Q: What does ML-r²SCAN+rVV10 give for the molybdenum–aluminum anti-site defect pair in Mo3Al (Pm-3n) (charge: 0)?
A: The close anti-site pair energy is 2.51 eV.

Q: What does ML-r2SCAN meta-GGA give for the aluminum–titanium anti-site defect pair in Ti2Al3 (Fdd2) (charge: 0)?
A: The close anti-site pair energy is 1.67 eV.

Q: What does ML-r2SCAN meta-GGA give for the calcium–rhodium anti-site defect pair in Ca8Rh2Au (Cm) (charge: 0)?
A: The close anti-site pair energy is 2.00 eV.

Q: What does ML-r²SCAN+rVV10 give for Ac and Li on each other's sites in Li6AcSb3 (Immm) (charge: 0)?
A: The close anti-site pair energy is 2.25 eV.

Task: estimate the ML-r2SCAN meta-GGA result for the gallium–titanium anti-site defect pair in Ti2GaC (P6_3/mmc) (charge: 0).
Answer: close anti-site pair energy 4.61 eV

Q: What does ML-r2SCAN meta-GGA give for the oxygen–sulfur anti-site defect pair in Ca4OS3 (P2_1) (charge: 0)?
A: The close anti-site pair energy is 1.37 eV.

Q: What does ML-r2SCAN meta-GGA give for the thallium–boron anti-site defect pair in Tl2BS3 (Cmc2_1) (charge: 0)?
A: The close anti-site pair energy is 1.96 eV.

Task: estimate the ML-r2SCAN meta-GGA result for the selenium–iron anti-site defect pair in FeN2Se2 (C2/m) (charge: 0).
Answer: close anti-site pair energy 2.92 eV